ML estimates for real and hypothetical materials (not simulated directly).

We ran ML-r²SCAN+rVV10 on C10H12N2O5S (space group P2_1) and found that its hole effective mass m_h* is 9.1 m_0.
When the interface of Ga0.3125Al0.6875P with Sn0.0625Si0.9375 on a (001) GaAs substrate is calculated with ML-HSE06 + SOC (remark: this method failed a lab check), the ΔE_c (Si0.9375Sn0.0625 relative to Al0.6875Ga0.3125P) is -0.24 eV.